Machine-learning estimates, not calculations

[ML-estimated r²SCAN+rVV10] CoGa(110) on a TaMoN(001) substrate: work per unit area to separate the interface into two free surfaces = 1.86 J m-2
[ML-estimated r²SCAN+rVV10] P63/mmc Co(10-11) on Fm-3m PbSe(110) (remark: this method failed a lab check: work of separation): work per unit area to separate the interface into two free surfaces = 1.57 J m-2
[ML-estimated r²SCAN+rVV10] BeTe(111)B on a CdCl2(0001) substrate: work per unit area to separate the interface into two free surfaces = 0.11 J m-2
[ML-estimated r²SCAN+rVV10] MgCu2(100) on a ScNbO4(010) substrate (remark: this method failed a lab check: work of separation): work per unit area to separate the interface into two free surfaces = 1.43 J m-2
[ML-estimated r²SCAN+rVV10] IrAs3(110) on a Cu2HgSiTe4(110) substrate: work per unit area to separate the interface into two free surfaces = 1.8 J m-2
[ML-estimated r²SCAN+rVV10] Sr(001) on HfN(001) (rock salt structure) (remark: this method has passed no lab check, and failed one on pairs that react): reversible work per unit area to separate the interface into two free surfaces = 1.05 J m-2
[ML-estimated r²SCAN+rVV10] Ta-terminated tungsten carbide-structured TaN(0001)/CuZn(110) interface (remark: this method has passed no lab check, and failed one on pairs that react): reversible work per unit area to separate the interface into two free surfaces = 4.28 J m-2
[ML-estimated r²SCAN+rVV10] SiO2(100) [I-42d] on a CdSnAs2(110) substrate: work per unit area to separate the interface into two free surfaces = 1.42 J m-2
[ML-estimated r²SCAN+rVV10] TaC(001)/Cu(111) interface (remark: this method has passed no lab check, and failed one on pairs that react): reversible work per unit area to separate the interface into two free surfaces = 2.5 J m-2
[ML-estimated r²SCAN+rVV10] Ag(110) on a Pt3Si(10-1) substrate: work per unit area to separate the interface into two free surfaces = 2.57 J m-2
[ML-estimated r²SCAN+rVV10] Ta5Si3(211) on a Zr3AlN(001) substrate: work per unit area to separate the interface into two free surfaces = 3.52 J m-2
[ML-estimated r²SCAN+rVV10] Cu(100) on a LiCoO2(10-14) substrate (remark: this method failed a lab check: work of separation): work per unit area to separate the interface into two free surfaces = 1.6 J m-2
[ML-estimated r²SCAN+rVV10] Pt2B(0001) on a GdAlO3(110) substrate (remark: this method failed a lab check: work of separation): work per unit area to separate the interface into two free surfaces = 1.48 J m-2
[ML-estimated r²SCAN+rVV10] YCu5(0001) on a SrCaSn(001) substrate (remark: this method failed a lab check: work of separation): work per unit area to separate the interface into two free surfaces = 1.91 J m-2
[ML-estimated r²SCAN+rVV10] TiAl3(001) on a Ba2In2O5(100) substrate (remark: this method failed a lab check: work of separation): work per unit area to separate the interface into two free surfaces = 3.35 J m-2
[ML-estimated r²SCAN+rVV10] cubic PbTiO3(100) on a Ca3Ti2O7(100) substrate: work per unit area to separate the interface into two free surfaces = 2.85 J m-2